crystal & functional & remark & density [g/cm³] \\
\hline
amorphous Fe78Ba9Al7P6 oxide & ML-r2SCAN+rVV10 & a learned potential made the glass & 4.77 \\
amorphous 46GeO$_2$–32MgO–22SiO$_2$ (mol%) & ML-r2SCAN+rVV10 & a learned potential made the glass & 3.58 \\
amorphous 58.3In$_2$O$_3$–15.7Ga$_2$O$_3$–26.1ZnO (mol%) & ML-r2SCAN+rVV10 & a learned potential made the glass & 6.48 \\
amorphous Si$_{0.57}$Al$_{0.17}$Ca$_{0.15}$B$_{0.11}$O$_{0.785}$N$_{0.617}$ & ML-r2SCAN+rVV10 & a learned potential made the glass & 2.74 \\
amorphous Zn48Al33La19 oxide & ML-r2SCAN+rVV10 & a learned potential made the glass & 4.93 \\
amorphous P$_{0.75}$Ti$_{0.25}$O$_{1.757}$N$_{0.412}$ & ML-r2SCAN+rVV10 & a learned potential made the glass & 2.91 \\
amorphous 57.9SnO$_2$–36.8SiO$_2$–5.3Ga$_2$O$_3$ (mol%) & ML-r2SCAN+rVV10 & a learned potential made the glass & 4.83 \\
amorphous Sb$_{25}$Mg$_{20}$Te$_{55}$ & ML-r2SCAN+rVV10 & a learned potential made the glass & 5.25 \\
amorphous Au84Hf16 oxynitride with 54% N & ML-r2SCAN+rVV10 & a learned potential made the glass & 9.94 \\
amorphous As29Sr19Te52 & ML-r2SCAN+rVV10 & a learned potential made the glass & 5.18 \\
melt-quenched amorphous BHfLaO$_{x}$N$_{y}$ (B:Hf:La = 61:22:17, O:N = 87:13) & ML-r2SCAN+rVV10 & a learned potential made the glass & 4.98 \\
amorphous 67TiO$_2$–16SiO$_2$–6.4La$_2$O$_3$–10.6HfO$_2$ (mol%) & ML-r2SCAN+rVV10 & a learned potential made the glass & 4.63 \\
amorphous Ge$_{10}$K$_{43}$Se$_{47}$ & ML-r2SCAN+rVV10 & a learned potential made the glass & 3.86 \\
amorphous As$_{42}$Ga$_{11}$Se$_{23}$Te$_{24}$ & ML-r2SCAN+rVV10 & a learned potential made the glass & 4.96 \\
amorphous Te$_{25}$In$_{14}$Se$_{34}$S$_{27}$ & ML-r2SCAN+rVV10 & a learned potential made the glass & 4.73 \\
amorphous Fe73B17Nb10 & ML-DFT (r2SCAN) & a learned potential made the glass & 7.57 \\
amorphous Ge9Se41Te50 & ML-r2SCAN+rVV10 & a learned potential made the glass & 5.09 \\
amorphous Ge$_{13}$Sb$_4$Se$_{46}$Te$_{37}$ & ML-r2SCAN+rVV10 & a learned potential made the glass & 4.94 \\
amorphous Si81P19 oxide & ML-r2SCAN+rVV10 & a learned potential made the glass & 2.28 \\
amorphous 37B$_2$O$_3$–23.3TiO$_2$–23.3SiO$_2$–16.4CaO (mol%) & ML-r2SCAN+rVV10 & a learned potential made the glass & 2.48 \\
amorphous 30.7Nb$_2$O$_5$–40.5TiO$_2$–28.8PbO (mol%) & ML-r2SCAN+rVV10 & a learned potential made the glass & 5.27 \\
amorphous As$_{15}$Si$_{85}$ & ML-r2SCAN+rVV10 & a learned potential made the glass & 3.63 \\
amorphous 70.3In$_2$O$_3$–9.9Ga$_2$O$_3$–19.8SiO$_2$ (mol%) & ML-r2SCAN+rVV10 & a learned potential made the glass & 6.25 \\
amorphous Ge$_{59}$Si$_7$Te$_{34}$ & ML-r2SCAN+rVV10 & a learned potential made the glass & 5.23 \\
amorphous 94.2Ta$_2$O$_5$–5.8SiO$_2$ (mol%) & ML-r2SCAN+rVV10 & a learned potential made the glass & 7.30 \\
amorphous 50.4Al$_2$O$_3$–33.1SiO$_2$–16.5SrO (mol%) & ML-r2SCAN+rVV10 & a learned potential made the glass & 3.08 \\
amorphous Ge27As28Sb6Ag39 & ML-r2SCAN+rVV10 & a learned potential made the glass & 7.09 \\
amorphous Nb58Al24Pt12Zr6 & ML-DFT (r2SCAN) & a learned potential made the glass & 8.32 \\
amorphous Ge50Sb23Se27 & ML-r2SCAN+rVV10 & a learned potential made the glass & 5.28 \\
amorphous Mo55Si45 oxide & ML-r2SCAN+rVV10 & a learned potential made the glass & 3.59 \\
amorphous Te$_{0.96}$B$_{0.04}$O$_{1.095}$N$_{0.59}$ & ML-r2SCAN+rVV10 & a learned potential made the glass & 5.25 \\
amorphous 75.8HfO$_2$–24.2K$_2$O (mol%) & ML-r2SCAN+rVV10 & a learned potential made the glass & 6.97 \\